Estimates for ideal, clean interfaces

MoN(112̄0)/V₂GaC(0001) interface | ML-estimated r²SCAN+rVV10 | work of separation: 5.09 J/m²
Mo₃Si(100)/cubic TaN(100) interface | ML-estimated r²SCAN+rVV10 | work of separation: 3.31 J/m²
WSi₂(110)/K₂Pt(111) interface | ML-estimated r²SCAN+rVV10 (remark: this method failed a lab check: work of separation) | work of separation: 0.71 J/m²
P63/mmc V2GaC(10-10) on I41/amd Sn(100) | ML-estimated r²SCAN+rVV10 | work of separation: 1.47 J/m²
Nb₃Au(100)/Cu₃Au(100) interface | ML-estimated r²SCAN+rVV10 | work of separation: 4 J/m²
In(101)/ThP(100) interface | ML-estimated r²SCAN+rVV10 | work of separation: 1.19 J/m²
PdGa(110)/PtSb(101̄1) interface | ML-estimated r²SCAN+rVV10 | work of separation: 2.46 J/m²
MoSi₂(001)/V(100) interface | ML-estimated r²SCAN+rVV10 | work of separation: 4.47 J/m²
Au(100)/LaS(100) interface | ML-estimated r²SCAN+rVV10 | work of separation: 2.19 J/m²
Pt(001)/La₂SiO₅(1̄01) (X1 oxyorthosilicate structure) stack | ML-estimated r²SCAN+rVV10 (remark: this method failed a lab check: a work of adhesion's change between two substrates) | work of separation: 1.18 J/m²
Ru₂Si(100)/Si(100) interface | ML-estimated r²SCAN+rVV10 (remark: this method failed a lab check: work of separation) | work of separation: 5.45 J/m²
TaO₂(110)/ferroelectric orthorhombic HfO₂(100) interface | ML-estimated r²SCAN+rVV10 (remark: this method failed a lab check: work of separation) | work of separation: 1.88 J/m²
TiC(100)/Rb₂SnCl₆(100) interface | ML-estimated r²SCAN+rVV10 (remark: this method failed a lab check: work of separation) | work of separation: 0.23 J/m²
CuAlS₂(110)/MgSc₂S₄(110) interface | ML-estimated r²SCAN+rVV10 | work of separation: 0.72 J/m²
Ni(111)/SrVO₃(110) (cubic perovskite structure) stack | ML-estimated r²SCAN+rVV10 (remark: this method has passed no lab check, and failed one on pairs that react) | work of separation: 1.48 J/m²
P63/mmc Cd(0001) on R-3m KBiS2(11-20) | ML-estimated r²SCAN+rVV10 (remark: this method failed a lab check: work of separation) | work of separation: 0.5 J/m²